These calculated values have been blurred a little, so none is exact

Compound	Space group	Case	Method	Remark	Result
α-Al2O3	R-3c	C on O's site next to interstitial H	approximate HSE06	C_O–H_i(+5) may not be converged; the host may rearrange around C_O–H_i(+5)	distance of the +5/+3 level below the conduction band 7.04 eV
zinc-blende GaAs	-	Mg atom occupying a Ga site paired with a Ga vacancy	approximate HSE06	Mg_Ga–v_Ga can rearrange into a lower defect	E_C − ε(-2/-3) 0.99 eV
4H-SiC	-	1NN complex of substitutional B on the C site with Be on the Si sublattice	approximate HSE06	B_C–Be_Si(+2) can rearrange into a lower defect; B_C–Be_Si(+2) has rearranged away from the named sites; B_C–Be_Si can rearrange into a lower defect	CBM-referenced depth of ε(+2/-1) 2.28 eV
HfSiO4	I41/amd	nearest-neighbour configuration of a single B atom replacing Si and F substituting for O	approximate HSE06	-	0/-2 thermodynamic level below the CBM 0.54 eV
quartz-type GeO2	-	complex of a vacant oxygen site and a H_i interstitial	approximate HSE06	v_O–H_i(+3) may not be converged	depth of the +3/+1 level below the CBM 3.21 eV